SrSc2O4 in Pnma by ML-r2SCAN => IR intensity of the most intense mode 1924 km/mol
PrLuTe3 in Pnma by ML-r2SCAN => IR intensity of the most intense mode 271 km/mol
CrFeBi3WO12 in C2/c by ML-r2SCAN+U and HSE06 => IR intensity of the most intense mode 3114 km/mol
K2TiGe3O9 in P63/m by ML-r2SCAN => IR intensity of the most intense mode 3887 km/mol
Mg2BiTaO6 in Fm-3m by ML-r2SCAN+U and HSE06 => IR intensity of the most intense mode 4289 km/mol
Mg2GaTaO6 in P21/c by ML-r2SCAN => IR intensity of the most intense mode 1168 km/mol
K3Y(ScO3)2 in Pnnm by ML-r2SCAN => IR intensity of the most intense mode 2658 km/mol
MnSe2S4 in Pnma by ML-r2SCAN and HSE06 => IR intensity of the most intense mode 348 km/mol
ZnLaInS4 in Imma by ML-r2SCAN => IR intensity of the most intense mode 778 km/mol
SmTaO4 in I41/amd by ML-r2SCAN => IR intensity of the most intense mode 2316 km/mol
Mg2CaZn2Se5 in I-4m2 by ML-r2SCAN+rVV10 and r2SCAN => IR intensity of the most intense mode 677 km/mol
Ni2Re2O7 in P-1 by ML-r2SCAN+U and HSE06 => IR intensity of the most intense mode 1529 km/mol
BaBi3(PO4)3 in Imma by ML-r2SCAN+U and HSE06 => IR intensity of the most intense mode 3109 km/mol
NaCeO2 in P21/c by ML-r2SCAN+U and HSE06 => IR intensity of the most intense mode 709 km/mol
InGeTe4As6S6 in R-3m by ML-r2SCAN+rVV10 and r2SCAN => IR intensity of the most intense mode 4459 km/mol
Sr2Mn2S4Se in Pnma by ML-r2SCAN and HSE06 => IR intensity of the most intense mode 612 km/mol
SiSe5 in C2/m by ML-r2SCAN+rVV10 and r2SCAN => IR intensity of the most intense mode 1076 km/mol
K3Ca2CuAs3O12 in Cmce by ML-r2SCAN and HSE06 => IR intensity of the most intense mode 1459 km/mol
TlAg47S24 in Pm by ML-r2SCAN+rVV10 and r2SCAN => IR intensity of the most intense mode 618 km/mol
Gd5Mo2O12 in P1 by ML-r2SCAN+U and HSE06 => IR intensity of the most intense mode 2333 km/mol
TiGeTe2W2O12 in P-1 by ML-r2SCAN => IR intensity of the most intense mode 3469 km/mol
Cd2(SeO4)(OH)2 in C2/c by ML-r2SCAN => IR intensity of the most intense mode 960 km/mol
Li5Zn6Ga4AsS16 in I-4 by ML-r2SCAN => IR intensity of the most intense mode 1773 km/mol
BaCu(CO3)F2 in Pbcm by ML-r2SCAN and HSE06 => IR intensity of the most intense mode 1605 km/mol
KGaH2 in P1 by ML-r2SCAN and HSE06 => IR intensity of the most intense mode 1095 km/mol
Rb2BeTe2 in Ibam by ML-r2SCAN+rVV10 and HSE06 => IR intensity of the most intense mode 477 km/mol
HfCu2O2 in C2/c by ML-r2SCAN => IR intensity of the most intense mode 934 km/mol
Hf2Ni2InBi in I-42d by ML-r2SCAN => IR intensity of the most intense mode 647 km/mol
Be15CrO16 in Cm by ML-r2SCAN => IR intensity of the most intense mode 3674 km/mol
SrCdF4 in Cmc21 by ML-r2SCAN => IR intensity of the most intense mode 252 km/mol
Tl4SiS4 in Cc by ML-r2SCAN+rVV10 and r2SCAN => IR intensity of the most intense mode 601 km/mol
SnS3 in C2/m by ML-r2SCAN+rVV10 and r2SCAN => IR intensity of the most intense mode 423 km/mol